# Estimates from a network trained on simulations for known or invented materials (not calculations)

Calculations on BaSnO3/PbTiO3, pseudomorphic on BiLuO3(001) with an ML model of a dielectric-dependent hybrid with spin–orbit coupling (remark: this method failed a lab check) yield a valence-band edge of BaSnO3 above that of PbTiO3 of -1.42 eV.